Machine-learning estimates, not calculations

monoclinic Ga2O3, manganese replacing gallium neighboring an interstitial lithium atom (Mn_Ga–Li_i) | surrogate HSE06 | binding energy (positive if they attract) (Mn_Ga(+1) + Li_i(+1) → Mn_Ga–Li_i(+2)) -0.34 eV
ZnSe (space group F-43m), Br migration by the vacancy mechanism, zinc-blende, on Se's site, paired with a vacancy of Se, charge +1 | ML-predicted r2SCAN | migration barrier 2.23 eV
AlAs, tantalum diffusing interstitially, +1 charge state | ML-predicted HSE06 | migration barrier 1.81 eV
beta-Si3N4 (space group P63/m), O on N's site next to interstitial Mn | ML-HSE06 | binding energy (positive if they attract) (O_N(-1) + Mn_i(0) → O_N–Mn_i(-1)) 1.38 eV